interface of Ga0.5In0.5P with MgSe0.1875S0.8125 on a (001) MgS0.875Se0.125 substrate / ML-HSE06 with spin–orbit coupling (remark: this method failed a lab check) / electron barrier from In0.5Ga0.5P into MgS0.8125Se0.1875 0.43 eV
Cd0.25Mg0.75S0.0625Te0.9375/MgTe on CdTe(110) / ML-HSE06 with spin–orbit coupling (remark: this method failed a lab check) / electron barrier from Cd0.25Mg0.75S0.0625Te0.9375 into MgTe 0.45 eV
ZnS0.4375Te0.5625/In0.0625Al0.9375As on GaAs(001) / ML-HSE06 with spin–orbit coupling (remark: this method failed a lab check) / electron barrier from ZnS0.4375Te0.5625 into In0.0625Al0.9375As -0.21 eV
interface of Mg0.1875Cd0.8125Se with In0.125Al0.875As0.5Sb0.5 on a (001) GaSb substrate / ML-HSE06 with spin–orbit coupling (remark: this method failed a lab check) / electron barrier from Cd0.8125Mg0.1875Se into In0.125Al0.875As0.5Sb0.5 0.84 eV
interface of Ga0.875In0.125P with In0.0625Al0.9375As0.0625P0.9375 on a (001) In0.1875Al0.0625Ga0.75As substrate / ML-HSE06 with spin–orbit coupling (remark: this method failed a lab check) / electron barrier from In0.125Ga0.875P into In0.0625Al0.9375As0.0625P0.9375 -0.28 eV
Al0.4375Ga0.5625Sb/Zn0.375Cd0.1875Mg0.4375Se on Zn0.5Cd0.5Te(001) / ML-HSE06 with spin–orbit coupling (remark: this method failed a lab check) / electron barrier from Al0.4375Ga0.5625Sb into Zn0.375Cd0.1875Mg0.4375Se -0.43 eV
interface of Al0.3125In0.6875As with Al0.9375In0.0625Sb on a (001) InP substrate / ML-HSE06 with spin–orbit coupling (remark: this method failed a lab check) / electron barrier from In0.6875Al0.3125As into In0.0625Al0.9375Sb 0.61 eV
interface of GaP0.125As0.875 with Ga0.0625Al0.9375As on a (001) In0.0625Al0.9375As substrate / ML-HSE06 with spin–orbit coupling (remark: this method failed a lab check) / electron barrier from GaAs0.875P0.125 into Al0.9375Ga0.0625As 0.12 eV
AlAs/In0.125Ga0.875As on InP(110) / ML-HSE06 with spin–orbit coupling (remark: this method failed a lab check) / electron barrier from AlAs into In0.125Ga0.875As -0.73 eV
interface of AlP0.125As0.875 with AlP on a (001) GaAs substrate / ML-HSE06 with spin–orbit coupling (remark: this method failed a lab check) / electron barrier from AlAs0.875P0.125 into AlP -0.39 eV
interface of Ge with AlSb0.3125As0.6875 on a (001) Al0.75Ga0.25As substrate / ML-HSE06 with spin–orbit coupling (remark: this method failed a lab check) / electron barrier from Ge into AlAs0.6875Sb0.3125 -0.06 eV
interface of Ga0.125Al0.875As with Al0.25Ga0.75P0.6875Sb0.3125 on a (001) AlAs0.0625P0.9375 substrate / ML-HSE06 with spin–orbit coupling (remark: this method failed a lab check) / electron barrier from Al0.875Ga0.125As into Al0.25Ga0.75P0.6875Sb0.3125 0.14 eV
Ga0.8125Al0.1875As0.625P0.375/Al0.625Ga0.375As0.5625Sb0.4375 on AlSb(001) / ML-HSE06 with spin–orbit coupling (remark: this method failed a lab check) / electron barrier from Ga0.8125Al0.1875As0.625P0.375 into Al0.625Ga0.375As0.5625Sb0.4375 0.60 eV
In0.25Ga0.75As0.25P0.75/GaAs on AlAs(001) / ML-HSE06 with spin–orbit coupling (remark: this method failed a lab check) / electron barrier from In0.25Ga0.75As0.25P0.75 into GaAs -0.19 eV
interface of Ga0.6875Al0.3125P with Al0.75In0.25As on a (001) InP substrate / ML-HSE06 with spin–orbit coupling (remark: this method failed a lab check) / electron barrier from Al0.3125Ga0.6875P into In0.25Al0.75As 0.44 eV
interface of MgSe0.8125S0.1875 with Zn0.375Cd0.25Mg0.375Se on a (001) InP substrate / ML-HSE06 with spin–orbit coupling (remark: this method failed a lab check) / electron barrier from MgS0.1875Se0.8125 into Zn0.375Cd0.25Mg0.375Se -0.59 eV